Neither calculated nor measured, every value below is a machine-learned model's estimate of what the named method would find. Some random noise has been added.

The predicted relaxed film-substrate work of separation for Si-terminated CoSi(111) (FeSi type) covered first with oxygen at 0.45 monolayer coverage and then with NiAl(110) (remark: not checked against measurements), using ML-r²SCAN, is 1.0 J m-2.
Evaluating the E$_{b}$ (positive means attraction) for neutral defects for P on O's site next to interstitial Au in rhombohedral LaAlO3 (R-3c) with ML-HSE gives 1.85 eV.
With ML-HSE, the binding energy (positive if they attract) (between neutral defects) for Ag_Ge-Ru_i in α-quartz GeO2 (P3_121) is about 6.06 eV.
The table lists the ML-HSE binding energy of the complex (energy released on pairing) for neutral pair from neutral constituents for F on Si's site next to interstitial S in diamond cubic Si (Fd-3m) as 2.9 eV.
ML-HSE predicts the Eb for neutral pair from neutral constituents (isolated defects minus complex) for O on P's site next to Se on P's site in zinc-blende InP (F-43m) to be 0.6 eV.
For Ni on Si's site next to Se on C's site in 3C-SiC (F-43m), the association energy (positive = bound) for neutral defects at the ML-HSE level of theory is 3.4 eV.
The predicted neutral binding energy (referenced to the two isolated neutral defects, positive if pairing is favoured) for a single silver adatom adjacent to carbon on the Mo sublattice in 1L MoTe₂, using ML-HSE, is 2.1 eV.
The ML-r²SCAN+rVV10 result for the work of separation (relaxed separated slabs minus the joined interface, per unit area, with the impurity on its preferred side) of Cr(110) on ZnO(101̄0) (wurtzite type) with hydrogen at 9.0 atoms per nm² between them (remark: this method failed a lab check: a work of adhesion's change between two substrates) is 1.1 J m-2.
Note that the ML-r²SCAN dopant segregation energy (best interface site relative to the semiconductor interior, negative if the interface is preferred) for the sodium interstitial at the buried interface of Er₅Si₃-covered Si(111) (remark: an idealized interface) is -2.07 eV.
Here the binding energy (positive if they attract) (between neutral defects) for a defect pair of a vacancy on the Zn sublattice and Ni substituting for Zn in Te1 Zn1 (F-43m) is given by ML-HSE as 1.5 eV.
What does ML-HSE give for the pair stabilization energy (energy saved by combining two neutral defects into a neutral complex) of one tin atom in place of a host Mo atom and one aluminum atom adsorbed on the sheet on neighbouring sites in 1L MoSe₂? about 2.6 eV.
The table lists the ML-HSE binding energy for neutral pair from neutral constituents (positive = bound) for the N-Ru pair (N_O–Ru_Al) in corundum (aluminum(III) oxide) as 1.0 eV.
